Machine-learning estimates, not calculations

{"compound": "I4/mmm NbGa3(101) on P3121 BeF2(10-10)", "method": "ML-estimated r²SCAN+rVV10", "remark": "this method failed a lab check: work of separation", "work of separation W_sep [J m⁻²]": 0.6}
{"compound": "Ge(110)/NaN₃(11-20) junction", "method": "ML-estimated r²SCAN+rVV10", "work of separation W_sep [J m⁻²]": 0.5}
{"compound": "Pd₄S(100)/Ru₄Si₃(010) junction", "method": "ML-estimated r²SCAN+rVV10", "work of separation W_sep [J m⁻²]": 3.7}
{"compound": "Pd₃Sn(111)/InF₃(0001) junction", "method": "ML-estimated r²SCAN+rVV10", "remark": "this method failed a lab check: work of separation", "work of separation W_sep [J m⁻²]": 0.7}
{"compound": "Au(111) coating on Ta₂O₅(110)", "method": "ML-estimated r²SCAN+rVV10", "remark": "this method failed a lab check: a work of adhesion's change between two substrates", "work of separation W_sep [J m⁻²]": 0.7}
{"compound": "Cmcm ScSi(010) on P213 RuSi(110)", "method": "ML-estimated r²SCAN+rVV10", "remark": "this method failed a lab check: work of separation", "work of separation W_sep [J m⁻²]": 3}
{"compound": "Pm-3n Mo3Ge(100) on P4/mmm K2PdCl4(001)", "method": "ML-estimated r²SCAN+rVV10", "remark": "this method failed a lab check: work of separation", "work of separation W_sep [J m⁻²]": 1.6}
{"compound": "TaSi₂(10-10)/AuSn₄(010) junction", "method": "ML-estimated r²SCAN+rVV10", "work of separation W_sep [J m⁻²]": 2}
{"compound": "V(100)/YB₄(110) junction", "method": "ML-estimated r²SCAN+rVV10", "work of separation W_sep [J m⁻²]": 4.8}
{"compound": "BaNiO₃(10-10)/Ba₂MgWO₆(111) junction", "method": "ML-estimated r²SCAN+rVV10", "work of separation W_sep [J m⁻²]": 1.6}
{"compound": "VRh₃(111)/Ca(100) junction", "method": "ML-estimated r²SCAN+rVV10", "work of separation W_sep [J m⁻²]": 2.6}
{"compound": "Pa-3 RuTe2(110) on Fm-3m PbSe(110)", "method": "ML-estimated r²SCAN+rVV10", "work of separation W_sep [J m⁻²]": 0.8}
{"compound": "PbSe(100)/monoclinic Ga₂O₃(100) junction", "method": "ML-estimated r²SCAN+rVV10", "work of separation W_sep [J m⁻²]": 0.4}
{"compound": "I4/mcm Zr2Si(001) on Cmcm V2B3(010)", "method": "ML-estimated r²SCAN+rVV10", "work of separation W_sep [J m⁻²]": 5.3}
{"compound": "FeNi₃(110)/Bi₁₂SiO₂₀(110) junction", "method": "ML-estimated r²SCAN+rVV10", "remark": "this method failed a lab check: work of separation", "work of separation W_sep [J m⁻²]": 1.5}
{"compound": "Mg₂Si(110)/BaSe(100) junction", "method": "ML-estimated r²SCAN+rVV10", "work of separation W_sep [J m⁻²]": 0.5}
{"compound": "Nb₄N₅(001)/MgWO₄(010) junction", "method": "ML-estimated r²SCAN+rVV10", "remark": "this method failed a lab check: work of separation", "work of separation W_sep [J m⁻²]": 1.3}
{"compound": "P-3m1 SiTe2(10-10) on C2/c NdNbO4(22-1)", "method": "ML-estimated r²SCAN+rVV10", "remark": "this method failed a lab check: work of separation", "work of separation W_sep [J m⁻²]": 0.5}
{"compound": "In(110)/TiSi₂(010) (Fddd) junction", "method": "ML-estimated r²SCAN+rVV10", "work of separation W_sep [J m⁻²]": 1.6}
{"compound": "CoAl(110) coating on TaC(110)", "method": "ML-estimated r²SCAN+rVV10", "remark": "this method has passed no lab check, and failed one on pairs that react", "work of separation W_sep [J m⁻²]": 4.1}
{"compound": "TaB₂(0001)/TiO₂(101) (P4₂/mnm) junction", "method": "ML-estimated r²SCAN+rVV10", "remark": "this method failed a lab check: work of separation", "work of separation W_sep [J m⁻²]": 3.2}
{"compound": "RuO₂(101)/Sr(0001) junction", "method": "ML-estimated r²SCAN+rVV10", "work of separation W_sep [J m⁻²]": 2.9}
{"compound": "Pnma Co2Si(001) on I4/m Nb5Te4(110)", "method": "ML-estimated r²SCAN+rVV10", "work of separation W_sep [J m⁻²]": 1.8}
{"compound": "Pm-3m YAg(100) on I4/mmm In(110)", "method": "ML-estimated r²SCAN+rVV10", "work of separation W_sep [J m⁻²]": 2.2}